GaTaO4 (Pnc2) by ML-r²SCAN -> hole density of states mass 5.0 m_e
Rb2(H6WO6)(SO4) (R-3) by ML-r²SCAN -> hole density of states mass 22.9 m_e